Source of all values: a machine-learned model estimating the named method's output, not calculations or measurements. Some random noise has been added.

When an interstitial Mn atom located at the Si(110)/Sn boundary (remark: an idealized interface) is treated with ML-predicted r2SCAN, the segregation energy (final minus initial energy as the dopant leaves the semiconductor interior for the best interface site) is -1.82 eV.
For the interface segregation energy for one Cr atom in an interstitial position at the plane of contact between Au and SiGe(001) (remark: an idealized interface), the ML-predicted r2SCAN value is -1.0 eV.
The segregation energy (negative when the best interface site is more stable than a site inside the semiconductor) for the TiPt3/Si(111) interface with an extra Cr atom between lattice sites (remark: an idealized interface), according to ML-predicted r2SCAN, is -1.6 eV.
ML-predicted r2SCAN predicts the solute segregation energy (energy with the dopant at its preferred interface site less that with it in the semiconductor) for an interstitial H atom at the interface between TiSi (FeB type) and Ge(111) (remark: an idealized interface) to be -1.5 eV.
In ML-predicted r2SCAN, the interface segregation energy (referenced to the dopant inside the semiconductor, negative if the best interface site attracts it) associated with Ge at a site normally held by Si at an interface site in the amorphous HfO2/Si(001) stack (remark: an idealized interface; a learned potential made the glass) is 0.0 eV.
